Estimated by a model fitted to DFT

CaAg(111) on a DyH2(110) substrate / estimated r²SCAN+rVV10 / work of separation 1.2 J/m²
NbAs(001) on a ScNbO4(110) substrate / estimated r²SCAN+rVV10 (remark: this method failed a lab check: work of separation) / work of separation 1.6 J/m²
Fm-3m TmN(100) on P-3m1 La2O2Se(01-11) / estimated r²SCAN+rVV10 / work of separation 0.8 J/m²
TaIr3(100) on a TiC(100) substrate / estimated r²SCAN+rVV10 / work of separation 4.1 J/m²
AlB2(0001) on a Sn(101) substrate / estimated r²SCAN+rVV10 / work of separation 1.1 J/m²
Co2AlSi2(11-20) on a Pt2Ge3(100) substrate / estimated r²SCAN+rVV10 / work of separation 2.7 J/m²
Fd-3m LuIr2(111) on F-43m CdTe(111)B / estimated r²SCAN+rVV10 (remark: this method failed a lab check: work of separation) / work of separation 2.2 J/m²
Pmmn Cu3Sn(001) on P42/mnm MnO2(100) / estimated r²SCAN+rVV10 (remark: this method failed a lab check: work of separation) / work of separation 1.5 J/m²
TbHg(110) on a ThRh3(111) substrate / estimated r²SCAN+rVV10 / work of separation 3.1 J/m²
Fm-3m ScS(100) on P-6m2 TaN(10-11) / estimated r²SCAN+rVV10 / work of separation 2.8 J/m²
Be(0001) on Ga2O3(11−20) (corundum type) / estimated r²SCAN+rVV10 (remark: this method failed a lab check: a work of adhesion's change between two substrates) / work of separation 2.3 J/m²
Mo2B(101) on a CaTe(100) substrate / estimated r²SCAN+rVV10 (remark: this method failed a lab check: work of separation) / work of separation 1.4 J/m²